As(0001)/ML SnS₂; ML-r2SCAN+rVV10 with HSE06 band edges (remark: this method failed a lab check); n-type barrier height: 0.21 eV
HfSiS/ML MoSSe (S side down); ML-r2SCAN+rVV10 with HSE06 band edges (remark: this method failed a lab check); n-type barrier height: 0.48 eV
monolayer Bi2Te3 on MoSi2(110); ML-r2SCAN+rVV10 with HSE06 band edges (remark: this method failed a lab check); n-type barrier height: -0.73 eV
Sb(011̄2)/ML GaSe; ML-r2SCAN+rVV10 with HSE06 band edges (remark: this method failed a lab check); n-type barrier height: 0.86 eV